These calculated values have been blurred a little, so none is exact.

The approximate PBE0 result for the transition level above valence band (0/-1) of N_O-Li_Mg in MgO is about 2.2 eV.
With exchange and correlation described by approximate r2SCAN+rVV10 with HSE06 band edges, the valence offset (film less substrate) for the GdInO3(10-10) (P6_3cm)/BP(100) (F-43m) interface (remark: 4f levels left out) is about -2.4 eV.
Approximate HSE predicts the binding energy (positive if they attract) (Sn_In(+1) + v_Ga(0) → Sn_In–v_Ga(+1)) for v_Ga-Sn_In in GaInO4Zn (P2/m, compositionally ordered alloy) (remark: the host may rearrange around Sn_In–v_Ga(+1); the host may rearrange around v_Ga(0); v_Ga can rearrange into a lower defect) to be -0.02 eV.
Density functional theory with approximate r2SCAN (Ansatz, on a learned potential's structure, mesh ang: 24) puts the segregation energy per defect for a Σ3(111) twin boundary in W with C occupying interstitial position 1 at about -2.71 eV.
The approximate r2SCAN+rVV10 with HSE06 band edges prediction for the electron barrier from the lower sheet into the upper of 1L-Bi2Se3/1L-In2Se3-oct is 0.07 eV.
Within approximate r²SCAN, the shift of the band offsets (Si0.75Ge0.25 less Si) for N substituting for Ge or Si at the Si0.75Ge0.25/Si(001) heterointerface (sheet concentration of 0.84×10¹⁴ atoms/cm²) (remark: another sort of site lies lower; the alloy is an ordered stand-in; a nearly equal site gives another shift) comes to about 0.01 eV.
